ReWB2 (space group Amm2) by ML-r2SCAN meta-GGA → phonon-limited resistivity at 300 K 21 μΩ cm
In2Mg3Si3O12 (space group P21/c) by ML-r2SCAN meta-GGA (remark: without LO-TO splitting) → highest zone-center phonon 1051 cm⁻¹
hexagonal Hf(10-11) on top of cubic Ge(110), coincidence cell 2 by ML-r²SCAN+rVV10 (remark: this method failed a lab check) → work of separation 3.2 J/m²
P6/mmm BaAg5(0001) on F-43m InAs(110) by ML-r²SCAN+rVV10 (remark: this method failed a lab check) → work of separation 1.2 J/m²
Ni5MgAs(101) (space group P4/mmm) by an ML model of the study of adsorption in HSE06+D4 (starting from r²SCAN's structures) → adsorption energy of H by HSE06+D4 -1.1 eV
junction between ZnTe and Hg0.25Zn0.75S0.0625Se0.0625Te0.875 on In0.25Al0.75Sb(001) by ML-HSE06 + spin-orbit coupling (remark: this method failed a lab check) → electron barrier from the first layer into the second -0.6 eV
Co3VNb4N (space group P-31m) by ML-r2SCAN meta-GGA → shear modulus 96 GPa
AgBTeO5 (space group P-1) by ML-r2SCAN meta-GGA → bulk modulus 109 GPa
CdS/In0.625Ga0.375As on GaSb(001) by ML-HSE06 + spin-orbit coupling (remark: this method failed a lab check) → electron barrier from the first layer into the second -0.3 eV
RaZnS2 (space group P3121), (01-12) surface by ML-RPBE → adsorption energy of H by RPBE 0.9 eV
Al3Au2PdTi3 (space group P-62m) by ML-r2SCAN meta-GGA → bulk modulus 146 GPa
Ta3Zr2ScC6 (space group Cmm2) by ML-r²SCAN+rVV10 → estimated band gap 0.0 eV
Ti2P4TeSe11 (space group P1) by ML-r²SCAN+rVV10 → bulk modulus 21 GPa
TiS2–1L Bi2Se3 interface by ML-r²SCAN+rVV10 with HSE06 band edges (remark: this method failed a lab check) → electron barrier 0.4 eV
film of AuCu3-type TmIn3(110) on cubic InAs(110) by ML-r²SCAN+rVV10 with HSE06 band edges (remark: this method failed a lab check; 4f levels left out) → electron barrier -0.4 eV
amorphous Si0.54Ca0.29B0.11Al0.06O0.71N0.61 by ML-r²SCAN with HSE06's shift (remark: a learned potential made the glass; this method failed a lab check) → estimated Tauc gap 5.1 eV
amorphous Ga68Si32 by ML-r2SCAN meta-GGA (remark: a learned potential made the glass) → formation energy 0.2 eV/atom
orthorhombic GeS(100) on top of orthorhombic BaZnF4(110) by ML-r²SCAN+rVV10 with HSE06 band edges → valence offset (film less substrate) 3.5 eV
La2Ti5O13 (space group P21), Mg on La's site by ML-DD-RSH-CAM (remark: further charges may be stable) → transition level above valence band (0/-1) 1.7 eV
amorphous Si0.89La0.11O1.64N0.2 by an ML model of a learned potential → density 2.8 g/cm³
amorphous Y2O3-TiO2 (29.1 mol% TiO2, balance Y2O3) by ML-r2SCAN meta-GGA (remark: a learned potential made the glass) → static dielectric constant 20
amorphous Si0.75La0.2Ti0.05O1.73N0.11 by an ML model of a learned potential → density 3.2 g/cm³
Nb2GeC2N5(101) (space group Pmma) by ML-r2SCAN meta-GGA → work function 4.8 eV
junction between ZnCdSe (Zn content 68.75%) and GaAs on Zn0.625Cd0.375Se(001) by ML-HSE06 + spin-orbit coupling (remark: this method failed a lab check) → hole barrier from the first layer into the second -0.9 eV
La5AgSe8 (space group F-43m) by ML-r²SCAN+rVV10 (remark: without LO-TO splitting) → highest zone-center phonon 193 cm⁻¹
ZnMgSe2 (space group I-42d), tin-for-zinc substitution, at the allowed chemical potentials that minimize its formation energy by ML-r²SCAN+rVV10 with HSE06 band edges (remark: further charges may be stable) → formation energy with Fermi level in mid gap 1.2 eV
AlGaNb6 (space group Pm-3) by ML-r2SCAN meta-GGA → bulk modulus 168 GPa
Zn17Y2 (space group R-3m) by ML-r2SCAN meta-GGA → shear modulus 64 GPa
CdBa4O5 (space group I-4m2), In on Cd's site by ML-HSE06 hybrid DFT (remark: further charges may be stable) → transition level above valence band (0/-1) 2.9 eV
Zn3Mg9La4O18 (space group P2/c) by ML-HSE06 hybrid DFT (remark: without LO-TO splitting) → highest zone-center phonon 688 cm⁻¹
Nb4NiNa2O12 (space group P1) by ML-r2SCAN meta-GGA (remark: without LO-TO splitting) → highest zone-center phonon 901 cm⁻¹
Y3Al4 (space group Immm) by ML-DFT (PBEsol) → bulk modulus 68 GPa